Estimates, from a fitted model

ML-estimated mean atomic volume [Å³]:
TbMg₂AgO₄ = 12.6
Pr₄CoNi = 26
Na3H2S2NO7 = 11.7
Ge₄LiPt = 17.0
SrCu2Sn2 [I4/mmm] = 22
GaPdSbO₆ = 10.6
Sr₃H₈Sb₄As₂O₁₂F₄ = 13.1
Mn₀.₄₃Mg₀.₅₇TiO₃ = 10.6
SO(I₂O₇) = 14.9
Tl₉Ce₀.₈La₀.₂Te₆ [I4/m] = 32
Hf₂Ge₄Cl₂O₁₁ = 15.1
HfCu = 16.9
Tl2Hg2PtCl8 [C2/m] = 27
Sr₁₂Be₁₇O₂₉ = 12.1
K₃YP₂O₈ = 14.7
Ba₂Tl₂PS₅ = 28